# Neural-network predictions for real and hypothetical materials (not simulated directly)

When amorphous Ta48Al34Y18 oxide is calculated with ML-r2SCAN meta-GGA (remark: a learned potential made the glass), the formation energy is -3.1 eV/atom.
When amorphous Ti36Sr33Ta20Si11 oxide is calculated with ML-r2SCAN meta-GGA (remark: a learned potential made the glass), the formation energy is -3.1 eV/atom.
We ran ML-r2SCAN meta-GGA on amorphous Al21.2Si19.5O36.2N23.1 (remark: a learned potential made the glass) and found that its formation energy is -2.2 eV/atom.
We ran ML-r2SCAN meta-GGA on amorphous Si79Ta12La9 oxynitride with 33% N (remark: a learned potential made the glass) and found that its formation energy is -2.3 eV/atom.